crystal; symmetry; case; functional; remark; result
(10-10)-oriented In5Sb surface; P-62m, No. 189; -; ML-r2SCAN+D4; -; electron work function 4.04 eV
Ag3CuSe2; Ibam; (121) surface, from the bulk band edges; ML-r²SCAN; -; VBM depth below vacuum 5.22 eV
orthorhombic Sr2SnS4 (010)/cubic YPt3 (110) interface; -; -; ML-r2SCAN+rVV10; this method failed a lab check; interfacial work of separation 2.00 J m-2
a-HfZrGeOxNy (Hf:Zr:Ge = 46:39:15, O:N = 85:15); -; -; ML-r2SCAN+rVV10; a learned potential made the glass; volumetric mass density 7.32 g/cc
film of cubic LiI (110) on orthorhombic Ba2ZnSb2 (010); -; -; ML-r2SCAN+rVV10 with HSE06 band edges; -; band offset VBM(LiI) − VBM(Ba2ZnSb2) -2.70 eV
a-Al0.76La0.13Zr0.11O1.555; -; -; ML-r2SCAN+rVV10; a learned potential made the glass; Young's modulus E 132 GPa
crystalline Nb3YN4 on top of amorphous ZrO2, interfacial oxygen 2 nm⁻²; -; -; ML-r²SCAN; "a learned potential made the glass; this method failed a lab check"; gate electrode EWF 3.97 eV
(100)-oriented AuLa2Ge3 surface; C2/m, No. 12; -; ML-r²SCAN; -; electron work function 3.41 eV
(301)-oriented ZrY4Sb5 surface; I4/mmm, No. 139; -; ML-r2SCAN+rVV10; -; electron work function 3.94 eV
Rh3Zn9Al6Y3Sr2; P1, No. 1; -; ML-r²SCAN; -; plasma energy ħω_p 3.18 eV
Na2Cu3InSn4; P-4m2; -; ML-r²SCAN; -; shear modulus μ 19.1 GPa
Fe5InZn3Zr3; P1, No. 1; -; ML-r²SCAN; -; predicted electronic band gap 0.00 eV